# Neural-network predictions for materials that may not exist (not first-principles results)

Crystal & Space group & System & Method & Remark & Result \\
\hline
amorphous Ca$_{0.51}$La$_{0.49}$O$_{0.662}$N$_{0.389}$ & - & - & ML-r2SCAN+rVV10 & a learned potential made the glass & E$_{form}$ -2.40 eV/atom \\
Al$_2$O$_3$ covered by crystalline Zr$_3$AlC$_4$, with 2 O/nm² at the interface & - & - & ML-r2SCAN meta-GGA & a learned potential made the glass; this method failed a lab check & effective work function (EWF) 3.41 eV \\
MnLu$_2$O$_4$ & Cccm, no. 66 & (001) surface, from the bulk band edges & ML-HSE06 hybrid DFT & - & ionisation energy 5.14 eV \\
amorphous Ge$_4$Sb$_{41}$Se$_{55}$ (at.%) & - & - & ML-r2SCAN with HSE06's shift & a learned potential made the glass; this method failed a lab check & estimated Tauc bandgap E$_g$ 1.15 eV \\
Amm2 BaTiO3(100) on Pm-3m BaNbO3(100), fit 3 & - & - & ML-r2SCAN+rVV10 & this method failed a lab check & work of separation W$_{sep}$ 3.07 J m-2 \\
amorphous Si55Al27Zr18 oxide & - & - & ML-r2SCAN+rVV10 & a learned potential made the glass & E$_{form}$ -3.12 eV/atom \\
BaZnOS(010) (Cmcm)/AlInP$_2$(100) (P$\bar{4}$m2) [zincblende (110)] interface & - & - & ML-r2SCAN+rVV10 & this method failed a lab check & work of separation W$_{sep}$ 0.72 J m-2 \\
YPt3 on ZnO(000-1) & - & - & ML-r2SCAN with HSE06 band edges & this method failed a lab check & electron barrier height 0.05 eV \\
Td-MoTe$_2$ contact to single-layer WSi$_2$N$_4$ & - & - & ML-r2SCAN+rVV10 & - & ideal work of separation (unrelaxed) 0.27 J m-2 \\
HfSiO$_4$ covered by crystalline Ir$_3$VN$_4$, with 2 O/nm² at the interface & - & - & ML-r2SCAN meta-GGA & a learned potential made the glass; this method failed a lab check & effective work function (EWF) 5.02 eV \\
WCu$_2$Ga$_7$Sc$_{16}$Hf$_4$ & P$\bar{4}$2m, no. 111 & - & ML-r2SCAN meta-GGA & - & formation energy per atom -0.35 eV/atom \\
CoAl(110) in contact with Sr-terminated SrSnO$_3$(010) (orthorhombic perovskite structure) & - & - & ML-r2SCAN+rVV10 & this method failed a lab check & work of separation W$_{sep}$ 0.95 J m-2 \\
Fm-3m Au(111) on Ccce AuSn4(001) & - & - & ML-r2SCAN+rVV10 & this method failed a lab check & work of separation W$_{sep}$ 1.65 J m-2 \\
AgRbSe$_4$ & P2$_1$2$_1$2$_1$, no. 19 & point defect Br$_\text{Se}$ & ML-r2SCAN+rVV10 with HSE06 band edges & further charges may be stable & charge-state transition level (+/0) referenced to the VBM 0.63 eV \\
TaMnWO6 & Cc & at 300 K & ML-r2SCAN+U & - & lattice thermal conductivity κ$_l$ in the absence of isotopic disorder 4.4 W/m-K \\
Sn$_2$ThGeO$_8$ & I$\bar{4}$2m, no. 121 & (110) surface & ML-r2SCAN meta-GGA & - & γ$_{surf}$ 1.24 J m-2 \\
Mn$_4$ZnS$_5$ & I4/m, no. 87 & (001) surface & ML-r2SCAN+U & - & ionisation energy 5.12 eV \\
C$_{22}$H$_{40}$N$_4$ & P$\bar{1}$, no. 2 & neutral point defect V$_\text{N}$, μ_N at the N-rich limit & ML-r2SCAN meta-GGA & - & defect formation energy 1.90 eV \\
BeMnS$_2$ & Pmc2$_1$, no. 26 & - & ML-r2SCAN, averaged at 300 K, over all directions & - & direction-averaged hole mass 1.65 m0 \\
Hf$_2$MnCaO$_6$ & R3, no. 146 & - & ML-r2SCAN meta-GGA & - & modulus of rigidity 67 GPa \\
SrNb4Fe2Pb2O16 & Cmcm & - & ML-r2SCAN+U & - & hole effective mass m$_p$* 2.14 m0 \\
Sc(0001) in contact with YB$_6$(111) (calcium hexaboride structure) & - & - & ML-r2SCAN+rVV10 & this method failed a lab check & work of separation W$_{sep}$ 3.13 J m-2 \\
Pd$_4$Zn$_3$Be$_3$O$_{14}$ & Cmc2$_1$, no. 36 & - & ML-r2SCAN meta-GGA & - & electronic dielectric constant 7.36 \\
Cr(110) in contact with Y$_2$Si$_2$O$_7$(111) (thortveitite structure) & - & - & ML-r2SCAN+rVV10 & this method failed a lab check & work of separation W$_{sep}$ 1.55 J m-2 \\
amorphous (La$_2$O$_3$)$_{0.37}$(TiO$_2$)$_{0.63}$ & - & - & ML-r2SCAN+rVV10 & a learned potential made the glass & density 5.35 g/cm³ \\
Pt2As8IF23 & Cm & - & ML-HSE06+D3 & - & estimated E$_g$ 3.39 eV \\
Ti$_{12}$K$_{12}$TeS$_{29}$ & C2, no. 5 & - & ML-r2SCAN meta-GGA & - & electronic dielectric constant 6.22 \\
Cu3AlGeS5 & P1 & - & ML-r2SCAN, over all directions & - & electron effective mass 0.30 m0 \\
GeF2 & Pa-3 & - & ML-HSE06 hybrid DFT & - & estimated E$_g$ 5.14 eV \\
Ga/Ge$_{0.78125}$Si$_{0.21875}$ heterojunction, strained to Si$_{0.25}$Ge$_{0.75}$ (001) & - & - & ML-HSE06+SOC & this method failed a lab check & conduction-band edge of the second layer above that of the first layer 0.04 eV \\
BiLaLi$_2$S$_4$ & Pnma, no. 62 & neutral point defect V$_\text{S}$, μ_S at the S-rich limit & ML-r2SCAN+rVV10 & - & defect formation energy 2.48 eV \\
HfSeIn & Pnma & (210) surface & ML-RPBE & - & ΔE_N (RPBE) -1.07 eV \\